compound & symmetry & system & method & remark & result \\
\hline
Pd2EuCaAs2 & #1 & (11-1)-oriented surface & ML-r²SCAN & - & E_surf 0.91 J/m^2 \\
Sn3U2NpNa2K4Se12 & #10 & - & ML-r2SCAN+rVV10 & without LO-TO splitting & ω_max(Γ) 212 cm⁻¹ \\